ML-HSE06+D3 predicts that orthorhombic barium selenide [Cmcm, No. 63] has a formation energy from the elements of -2.26 eV atom⁻¹.
ML-r2SCAN gives RbCuO2 [I-42d] a formation energy from the elements of -0.97 eV atom⁻¹.